According to ML-r2SCAN+rVV10, K2Na6CaTe6 [I-42m] has a bulk modulus of 20.2 GPa. According to ML-r²SCAN, BaCu3GaS4 [P3221] has a bulk modulus of 70 GPa. According to ML-r2SCAN+U, Sr3LaAl2Ta2O12 [P1] has a bulk modulus of 183 GPa. At the ML-r²SCAN level, Zr2Ti3Si4 [P21/c] shows a bulk modulus of 152 GPa. At the ML-r2SCAN+rVV10 level, C10H8SiCl8O2 [P-1] shows a bulk modulus of 10.5 GPa. At the ML-r²SCAN level, Rb4Si2PtPbO8 [P-1] shows a bulk modulus of 35.3 GPa. At the ML-r2SCAN+rVV10 level, Pt3Zn2Te [I4/mmm] shows a bulk modulus of 92 GPa. According to ML-r²SCAN, Sr4RhZr [F-43m] has a bulk modulus of 25.1 GPa. At the ML-r²SCAN level, La7Y21Sb3As9Se24 [Immm] shows a bulk modulus of 66 GPa. According to ML-r²SCAN, Ti2MnW [F-43m] has a bulk modulus of 162 GPa. At the ML-r²SCAN level, Sc3Ti4ReN8 [R-3m] shows a bulk modulus of 276 GPa. According to ML-r²SCAN, Zr3Pd4Bi2As2 [I-42m] has a bulk modulus of 109 GPa.